Estimated by a model fitted to DFT

Crystal	Method	Remark	Ideal work of separation [J m-2]
Rh(111) on ZrSi(210) (FeB structure)	ML-predicted r2SCAN+rVV10	this method has passed no lab check, and failed one on pairs that react	4.38
Ag(001) on ZrSi(210) (FeB structure)	ML-predicted r2SCAN+rVV10	this method has passed no lab check, and failed one on pairs that react	2.14
Au (111)/KLuS2 (0001) stack	ML-predicted r2SCAN+rVV10	this method failed a lab check: work of separation	0.46
FeB (210)/IrGe4 (10-10) stack	ML-predicted r2SCAN+rVV10	-	2.27
Cu (111)/In (110) stack	ML-predicted r2SCAN+rVV10	-	2.01
RuAl (110)–AlPO4 (10−12) (berlinite type) interface	ML-predicted r2SCAN+rVV10	this method failed a lab check: a work of adhesion's change between two substrates	0.92
Mg(0001) on Mo2N(101) (anti-anatase structure)	ML-predicted r2SCAN+rVV10	this method has passed no lab check, and failed one on pairs that react	2.52
Ru (0001)/Sn (100) stack	ML-predicted r2SCAN+rVV10	-	3.04
LiBr (100)/Ba2PdF6 (100) stack	ML-predicted r2SCAN+rVV10	-	0.57
Pt (110)/AgGaS2 (101) stack	ML-predicted r2SCAN+rVV10	this method failed a lab check: work of separation	2.21
FeRh (110)/perovskite CaSnO3 (010) stack	ML-predicted r2SCAN+rVV10	this method failed a lab check: work of separation	2.47
LaNbO4 (010)/PtS (112) stack	ML-predicted r2SCAN+rVV10	-	0.93